Surrogate-model predictions

[ML-r2SCAN+rVV10] Pt2Ge (10-10) [P-62m]/Mo5Si3 (110) [I4/mcm] interface: work of separation per unit area = 4.1 J m⁻²
[ML-r2SCAN+rVV10] HfTe2 (0001) [P-3m1]/NaCl (110) [Fm-3m] interface (remark: this method failed a lab check: work of separation): work of separation per unit area = 0.2 J m⁻²
[ML-r2SCAN+rVV10] Ir (111) [Fm-3m]/LaZn (100) [Pm-3m] interface: work of separation per unit area = 4.1 J m⁻²
[ML-r2SCAN+rVV10] film of Pb (001) on TiO2 (101) (rutile type) (remark: this method failed a lab check: a work of adhesion's change between two substrates): interface separation energy = 0.5 J m⁻²